# Properties predicted by machine learning for real and hypothetical materials (not calculations)

When the Pd(110)–GaS monolayer interface is calculated with ML-r²SCAN+rVV10, the unrelaxed work of adhesion is 1.3 J m-2. We ran ML-r²SCAN+rVV10 on monolayer antimonene on Mg(10-10) and found that its unrelaxed work of adhesion is 0.6 J m-2. When the TaN(100)–antimonene monolayer interface is calculated with ML-r²SCAN+rVV10, the unrelaxed work of adhesion is 2.3 J m-2. We ran ML-r²SCAN+rVV10 on the CuZn(110)–GaSe monolayer interface and found that its unrelaxed work of adhesion is 0.3 J m-2. When the AuIn2(111)–ZrS3 monolayer interface is calculated with ML-r²SCAN+rVV10, the unrelaxed work of adhesion is 0.4 J m-2. We ran ML-r²SCAN+rVV10 on monolayer MoSi2N4 on Co(0001) and found that its unrelaxed work of adhesion is 0.5 J m-2. When the NiTe2–ZrSe3 monolayer interface is calculated with ML-r²SCAN+rVV10, the unrelaxed work of adhesion is 0.4 J m-2. We ran ML-r²SCAN+rVV10 on monolayer MoSe2 on VN(100) and found that its unrelaxed work of adhesion is 0.6 J m-2. When the VS2–BiOI monolayer interface is calculated with ML-r²SCAN+rVV10, the unrelaxed work of adhesion is 0.3 J m-2. We ran ML-r²SCAN+rVV10 on the Hf(10-10)–HfS2 monolayer interface and found that its unrelaxed work of adhesion is 2.7 J m-2. We ran ML-r²SCAN+rVV10 on the Pd(110)–MoSi2N4 monolayer interface and found that its unrelaxed work of adhesion is 0.7 J m-2. When the Nb2CS2–TiS3 monolayer interface is calculated with ML-r²SCAN+rVV10, the unrelaxed work of adhesion is 0.3 J m-2. We ran ML-r²SCAN+rVV10 on the Cu3Au(111)–Sb2Te3 monolayer interface and found that its unrelaxed work of adhesion is 1.0 J m-2. We ran ML-r²SCAN+rVV10 on the Pt(111)–BiOCl monolayer interface and found that its unrelaxed work of adhesion is 0.5 J m-2. When the Ir(100)–ZrS3 monolayer interface is calculated with ML-r²SCAN+rVV10, the unrelaxed work of adhesion is 3.2 J m-2. We ran ML-r²SCAN+rVV10 on the Ag(111)–GaSe monolayer interface and found that its unrelaxed work of adhesion is 0.5 J m-2. We ran ML-r²SCAN+rVV10 on the Zn(0001)–PdS2 monolayer interface and found that its unrelaxed work of adhesion is 0.5 J m-2. When the TiSe2–SnS2 monolayer interface is calculated with ML-r²SCAN+rVV10, the unrelaxed work of adhesion is 0.2 J m-2. We ran ML-r²SCAN+rVV10 on the Pd(100)–ZrS3 monolayer interface and found that its unrelaxed work of adhesion is 2.3 J m-2. We ran ML-r²SCAN+rVV10 on monolayer BiOI on AuAl2(111) and found that its unrelaxed work of adhesion is 0.3 J m-2. We ran ML-r²SCAN+rVV10 on the Pd(111)–SnSe monolayer interface and found that its unrelaxed work of adhesion is 2.0 J m-2. We ran ML-r²SCAN+rVV10 on the Fe(110)–InSe monolayer interface and found that its unrelaxed work of adhesion is 2.3 J m-2. We ran ML-r²SCAN+rVV10 on the TiS2–WSi2N4 monolayer interface and found that its unrelaxed work of adhesion is 0.3 J m-2. We ran ML-r²SCAN+rVV10 on the PdBi2–BiOBr monolayer interface and found that its unrelaxed work of adhesion is 0.3 J m-2.